Estimated by a model fitted to DFT

CoPt(001) [P4/mmm]/Ni3Si(110) [Pm-3m] interface / estimated r2SCAN+rVV10 / work of interfacial separation 4.34 J m-2